Surrogate-model predictions

When the (Zn_Al–N_O) defect complex in theta-aluminum(III) oxide (space group C2/m, No. 12) is calculated with ML-estimated HSE06, the binding energy (positive if they attract) (N_O(-1) + Zn_Al(-1) → N_O–Zn_Al(-2)) is -0.8 eV. We ran ML-predicted HSE06 on the (Sc_Ga–N_Ga) defect complex in gallium mononitride (remark: shallow levels aren't counted) and found that its transition level above valence band (0/-1) is 2.6 eV. When Mg migration by the interstitial mechanism in SiC (space group P63mc) (4H, charge 0) is calculated with estimated r2SCAN, the migration barrier is 2.25 eV. We ran ML-predicted HSE06 on Nᵢ migration in polar orthorhombic hafnium(IV) oxide (space group Pca2₁, No. 29) (-3 charge state) and found that its migration barrier is 1.25 eV. When the (W_Al–Cl_N) defect complex in aluminium nitride is calculated with ML-HSE06, the binding energy (positive if they attract) (Cl_N(+2) + W_Al(+2) → Cl_N–W_Al(+4)) is -1.73 eV. When the (Sn_Si–Au_Si) defect complex in elemental silicon is calculated with surrogate HSE06 (remark: shallow levels aren't counted), the transition level above valence band (+1/0) is 0.26 eV. When Ag on Zn's site next to interstitial F in wurtzite ZnO (space group P63mc) is calculated with estimated HSE06, the binding energy (positive if they attract) (between neutral defects) is 0.75 eV. When the (Gaᵢ–v_O) defect complex in β-gallium sesquioxide is calculated with estimated HSE06 (remark: shallow levels aren't counted), the transition level above valence band (+1/-1) is 4.18 eV. We ran estimated HSE06 on F on S's site next to K on Zn's site in zinc-blende ZnS (space group F-43m) (remark: shallow levels aren't counted) and found that its transition level above valence band (0/-2) is 3.1 eV.